Estimated by a model fitted to DFT

Crystal; Method; Remark; Work of separation [J/m²]
P3̄m1 CaI₂(0001) on Pnna BiNbO₄(010); surrogate r2SCAN+rVV10; -; 0.2
Cmcm YGe(010) on P6/mmm MgB2(10-11); surrogate r2SCAN+rVV10; -; 2.32
Pm3̄m ScRh₃(100) on P3̄m1 Mg₃Sb₂(0001); surrogate r2SCAN+rVV10; this method failed a lab check: work of separation; 2.95
P6/mmm LaZn₅(0001) on P6/mmm HfB₂(0001); surrogate r2SCAN+rVV10; -; 4.46
Ccce AuSn4(010) on I4/mmm Ba2PbO4(001); surrogate r2SCAN+rVV10; this method failed a lab check: work of separation; 0.83
R3̄c LaAlO₃(101̄4) on Pmc2₁ AlGaN₂(100) [wurtzite (11-20)]; surrogate r2SCAN+rVV10; -; 2.23
Ta(110) on SnO2-terminated BaSnO₃(001); surrogate r2SCAN+rVV10; this method failed a lab check: a work of adhesion's change between two substrates; 3.42
P4/mmm FeNi(101) on Imm2 Cu₂SnTe₃(101); surrogate r2SCAN+rVV10; -; 1.75
P3̄m1 MgAl₂C₂(0001) on P3₁21 BaZnO₂(0001); surrogate r2SCAN+rVV10; -; 1.24
CuZn(110) on Ta-ended TaN(0001) (ε-TaN structure); surrogate r2SCAN+rVV10; this method has passed no lab check, and failed one on pairs that react; 4.92
P4̄3m Cu₃TaTe₄(100) on Pm3̄m K₃OI(100); surrogate r2SCAN+rVV10; -; 0.99
I4/mcm Hf₂Ge(101) on I4₁/amd HfSiO₄(110); surrogate r2SCAN+rVV10; this method failed a lab check: work of separation; 1.24
I4̄2m V₃S(101) on P6₃/mmc ZrNi₃(101̄1); surrogate r2SCAN+rVV10; -; 4.18
Pm3̄m BaNbO₃(100) on Pm3̄m HoRh(111); surrogate r2SCAN+rVV10; -; 2.54
Fm3̄m Ni(110) on P6₃/mmc Os(101̄0); surrogate r2SCAN+rVV10; -; 4.47
Cmce Ga(111) on I4/mmm TiH₂(101); surrogate r2SCAN+rVV10; -; 1.59
Au(111) on rutile-structured SiO₂(100); surrogate r2SCAN+rVV10; this method failed a lab check: a work of adhesion's change between two substrates; 0.39
Pm-3m Pd3Sn(111) on Fm-3m Au(111); surrogate r2SCAN+rVV10; -; 2.69
CuAu(101) on ZnO(101̄0); surrogate r2SCAN+rVV10; this method failed a lab check: a work of adhesion's change between two substrates; 1.38
Pm-3m MgPd(111) on Cmce KO(110); surrogate r2SCAN+rVV10; this method failed a lab check: work of separation; 0.86
F4̄3m AlP(110) on Cmcm Ca₃VN₃(001); surrogate r2SCAN+rVV10; -; 1.56
Pm3̄m ZrRu(111) on R3̄m PtTe(0001); surrogate r2SCAN+rVV10; -; 2.45
Pm3̄m CoGa(110) on R3̄m Y₂C(101̄4); surrogate r2SCAN+rVV10; -; 2.36
R3̄c Zr₃O(101̄1) on Pbcn CaNb₂O₆(100); surrogate r2SCAN+rVV10; this method failed a lab check: work of separation; 1.94
Pm3̄m TbHg(110) on R3̄m NiCl₂(0001); surrogate r2SCAN+rVV10; this method failed a lab check: work of separation; 0.86
Fm3̄m LaMg₃(111) on Pm3̄m PrCd(100); surrogate r2SCAN+rVV10; -; 1.72
Pnma BaSi₂O₅(100) on Fm3̄m NaCl(100); surrogate r2SCAN+rVV10; -; 0.27
Ca(111) on Ta2Si(112) (CuAl2 structure); surrogate r2SCAN+rVV10; this method has passed no lab check, and failed one on pairs that react; 2.31
Cmcm CaAg(001) on Pa3̄ SrN₂O₆(110); surrogate r2SCAN+rVV10; this method failed a lab check: work of separation; 1.79
Fm-3m Al(111) on Pm-3m FeCo(110); surrogate r2SCAN+rVV10; -; 3.79
Fm3̄m Ag(100) on Fd3̄m ZnFe₂O₄(100); surrogate r2SCAN+rVV10; this method failed a lab check: work of separation; 1.45
I4/mmm Y₂BiO₂(001) on P2₁/c La₂Si₂O₇(011); surrogate r2SCAN+rVV10; this method failed a lab check: work of separation; 1.39